Surrogate-model predictions

compound; symmetry; case; theory; remark; result
germanium; -; nearest-neighbor Si_Ge–Be_i pair; estimated HSE06 hybrid DFT; -; binding energy (positive if they attract) (Si_Ge(0) + Be_i(+2) → Si_Ge–Be_i(+2)) -0.03 eV
monoclinic hafnium dioxide; P21/c, No. 14; nearest-neighbor K_Hf–Li_i pair; ML-estimated HSE06 hybrid DFT; shallow levels aren't counted; transition level above valence band (+1/0) 0.85 eV